compound	symmetry	method	remark	highest zone-center phonon frequency [cm⁻¹]
Sr₂Ru₃O₁₀	#2	ML-DFT (r2SCAN)	without LO-TO splitting	761
SrSO₄	#63	ML-DFT (r2SCAN)	without LO-TO splitting	1197
Rb₂S	#166	ML-r2SCAN+rVV10	without LO-TO splitting	170
NiGeF₆	#148	ML-r2SCAN+U	without LO-TO splitting	657
BeHAsO4	R-3	ML-DFT (r2SCAN)	without LO-TO splitting	3375
La₄Ca₃O₉	#62	ML-r2SCAN0	without LO-TO splitting	620
SrZnNiO₃	#26	ML-DFT (r2SCAN)	without LO-TO splitting	638
GeC₄O₄	#72	ML-r2SCAN+rVV10	without LO-TO splitting	2104
PbNi3(P2O7)2	P21/c	ML-r2SCAN+U	without LO-TO splitting	1223
Cs3CrCl6	R-3c	ML-r2SCAN+U+rVV10	without LO-TO splitting	320
Li₃SrZrNb₃W₄O₂₄	#25	ML-DFT (r2SCAN)	without LO-TO splitting	969
Ca2SiSe4	Pnma	ML-HSEsol	without LO-TO splitting	453
CaCdIn₂S₆	#66	ML-DFT (r2SCAN)	without LO-TO splitting	404
BaMn(CO₃)₂	#10	ML-r2SCAN+U	without LO-TO splitting	1476
Ge₆Pb₄Se₅S₂O₃	#11	ML-DFT (r2SCAN)	without LO-TO splitting	630
Cs2KVCl6	Fm-3m	ML-r2SCAN+U+rVV10	without LO-TO splitting	320
CdGaSbTe	P-1	ML-DFT (r2SCAN)	without LO-TO splitting	213
Ba₆SrPdSn₈O₂₄	#25	ML-DFT (r2SCAN)	without LO-TO splitting	757
ordered Mg₀.₅Zn₀.₅Se	#160	ML-r2SCAN+rVV10	without LO-TO splitting	309
BaCa5Te6	C2/m	ML-r2SCAN+rVV10	without LO-TO splitting	203
AgCoRuF₆	#163	ML-r2SCAN+U	without LO-TO splitting	530
SrGeOSe	#57	ML-DFT (r2SCAN)	without LO-TO splitting	655
Mo₂NbC	#194	ML-DFT (r2SCAN)	without LO-TO splitting	632
Bi2WO6	Cmc21	ML-DFT (r2SCAN)	without LO-TO splitting	970